# Predictions of a model fitted to DFT for materials that may not exist

At the ML-r2SCAN+U level, Sc2Cu3B8 (No. 2) shows an elastic constant C11 of 400 GPa.

At the ML-r2SCAN meta-GGA level, V4Co5As5 (I-4) shows an elastic constant C11 of 289 GPa.

At the ML-r2SCAN+rVV10 level, SnPdI (No. 131) shows an elastic constant C11 of 81 GPa.

According to ML-r2SCAN meta-GGA, VAcO4 (No. 141) has an elastic constant C11 of 194 GPa.

At the ML-r2SCAN meta-GGA level, Ca6YbZr3Cu8 (P2/m) shows an elastic constant C11 of 84 GPa.

According to ML-r2SCAN meta-GGA, Ti3Ge2Zn3 (No. 189) has an elastic constant C11 of 212 GPa.

At the ML-r2SCAN meta-GGA level, YCr2Si2 (I4/mmm) shows an elastic constant C11 of 168 GPa.

According to ML-r2SCAN meta-GGA, W3NbAmRa2O15 (No. 2) has an elastic constant C11 of 138 GPa.

At the ML-r2SCAN meta-GGA level, WGaMo6 (No. 200) shows an elastic constant C11 of 482 GPa.

At the ML-r2SCAN+rVV10 level, In6MgTe2 (P-62m) shows an elastic constant C11 of 51 GPa.

At the ML-r2SCAN+U level, CrTi3C6O24 (No. 146) shows an elastic constant C11 of 76 GPa.

At the ML-r2SCAN meta-GGA level, Ga2Ir2Np (No. 139) shows an elastic constant C11 of 221 GPa.

At the ML-r2SCAN meta-GGA level, Ir3CuAl3ScZr (No. 146) shows an elastic constant C11 of 275 GPa.

According to ML-r2SCAN meta-GGA, AgIr7 (No. 166) has an elastic constant C11 of 588 GPa.

According to ML-r2SCAN+rVV10, In2Zn3Li2Ge3Te12 (No. 152) has an elastic constant C11 of 53 GPa.

At the ML-r2SCAN+rVV10 level, Hf22H17Sb (No. 5) shows an elastic constant C11 of 224 GPa.